Estimated by a model fitted to DFT

compound  space group  system  functional  remark  result
zinc-blende InP  -  pair made of F at an interstitial site and a Si-for-In substitution  ML-estimated HSE06 hybrid DFT  shallow levels aren't counted  E$_c$ − ε(+2/0) 1.27 eV
YOF  R-3m  Sr migration by the vacancy mechanism, rhombohedral, on Y's site, paired with a vacancy of Y, charge -4  surrogate r2SCAN meta-GGA  -  migration barrier 2.9 eV